Machine-learning estimates, not calculations

rutile SnO2 (P42/mnm), Na_Sn-Si_O pair
functional: ML-estimated HSE06
remark: shallow levels aren't counted
ε(+3/+2) referenced to the valence band edge: 1.9 eV

cubic GaAs, extra, interstitial Cr atom beside a Sb atom occupying a Ga site
functional: estimated HSE06
remark: shallow levels aren't counted
ε(+3/+2) − E_V: 0.26 eV

antiferrodistortive SrTiO3, Mg at a site normally held by Ti directly beside Sb substituting for Ti
functional: estimated HSE06
remark: shallow levels aren't counted
transition level above valence band (+1/-1): 0.71 eV

cubic In2O3, W substituting for In as a nearest neighbour of W occupying one In site
functional: ML-HSE06
remark: shallow levels aren't counted
+5/+4 charge-state transition energy above the VBM: 1.85 eV